Machine-learning estimates, not calculations

| Compound | Space group | Case | Functional | Remark | Result |
|---|---|---|---|---|---|
| orthorhombic Si2N2O | - | Cd on Si's site next to interstitial H | ML-HSE06 | shallow levels aren't counted | thermodynamic charge transition level (0/-1) from the valence band 1.36 eV |
| In0.5Ga0.5As, with In and Ga in alternate (001) planes (the real alloy is mostly random) | - | H interstitial in charge state -1 | surrogate r2SCAN | - | rate-limiting migration barrier 0.72 eV |
| 2H-MoS2 | - | one Cl atom in an interstitial position next to Be at a site normally held by Mo | estimated HSE06 | - | binding energy (positive if they attract) (Be_Mo(-1) + Cl_i(+1) → Be_Mo–Cl_i(0)) 1.79 eV |
| zinc-blende GaAs | - | Ga vacancy next to an extra, interstitial Co atom | ML-estimated HSE06 | shallow levels aren't counted | 0/-1 ionization level above the VBM 0.17 eV |
| wurtzite GaN | - | Co_i defect immediately neighbouring Si on the Ga sublattice | ML-estimated HSE06 | - | neutral binding energy -0.5 eV |
| hexagonal La2O3 | P-3m1 | Nb on La's site next to interstitial Co | estimated HSE06 | shallow levels aren't counted | transition level above valence band (0/-1) 4.6 eV |
| silicon | - | B-on-Si substitution directly beside Pd on the Si sublattice | ML-HSE06 | - | charge-neutral pair binding energy 0.8 eV |
| beta-Ga2O3 | C2/m | Si_Ga-Li_i pair | surrogate HSE06 | - | pair binding energy for a Fermi level at the host's own trapped hole's level -0.36 eV |